Estimates for ideal, clean interfaces

crystal	method	ideal work of separation [J/m²]
Ta$_2$GaC(0001)/Sn(110) stack	ML-predicted r2SCAN+rVV10	3.2
SrPd$_5$(10$\bar{1}$0)/LiZn(100) stack	ML-predicted r2SCAN+rVV10	3.32